Approximate values from a learned model for possibly hypothetical materials (not first-principles results):

1. trigonal BaO6SbTa (space group P-31c), at T = 300 K: ML-r²SCAN median group speed of heat-conducting phonon modes 2.27 km s⁻¹
2. Pd3O3(PO4)2 (space group P21/c): ML-r2SCAN+U shifted to the HSE06 gap zero-frequency electronic refractive index 2.60
3. tetragonal PPd4Pt2Sc2 (space group I4/mmm): ML-r²SCAN formation energy with SOC -0.90 eV atom⁻¹
4. monoclinic FeGaSi3Y2 (space group Cm): ML-r²SCAN (remark: probably metallic, and in good metals electrons carry most of the heat) κ_min 1.06 W/m·K
5. LiCu2FeAl2O6 (space group R-3m): ML-r2SCAN+U and HSE06 ionic dielectric constant ε_ion 5.7
6. orthorhombic As2S6Te (space group Fdd2): ML-r²SCAN Fröhlich coupling constant α for holes 2.12
7. triclinic NaO4Ti2 (space group P1): ML-r2SCAN+U hole effective mass along c 6.1 m0
8. monoclinic Ho3LaS6 (space group P21/m), (10-2) slab, from the bulk band edges: ML-HSE (remark: 4f levels left out) electron affinity 4.62 eV
9. Tl6RuH10 (space group P-1): ML-r2SCAN+rVV10 predicted V(∂E_g^dir/∂V) 1.01 eV
10. triclinic O7S2Sr (space group P-1): ML-r²SCAN transverse sound velocity 1.70 km s⁻¹
11. rhombohedral AuLaO2 (space group R-3m), at T = 300 K: ML-r²SCAN κ_L along c 10.2 W/m·K
12. Y4C2SSe (space group P-6m2): ML-r²SCAN R(450 nm) 27.4 %